Machine-learning estimates, not calculations

* Pm-3m LuMg (100) on a Fd-3m yttrium dititanate (100) substrate: ML-predicted r²SCAN+rVV10 (remark: this method failed a lab check: work of separation) work of separation (WoS) 2.31 J/m2
* P6_3/mmc cobalt (0001) on a P6_3/mmc BaAgSb (10-12) substrate: ML-predicted r²SCAN+rVV10 (remark: this method failed a lab check: work of separation) work of separation (WoS) 1.74 J/m2
* Fm-3m lead selenide (110) on a C222_1 Y3TaO7 (100) substrate: ML-predicted r²SCAN+rVV10 work of separation (WoS) 0.77 J/m2
* Ama2 Sr2SnS4 (100) on a P4_2/nmc hafnium oxide (001) substrate: ML-predicted r²SCAN+rVV10 work of separation (WoS) 0.59 J/m2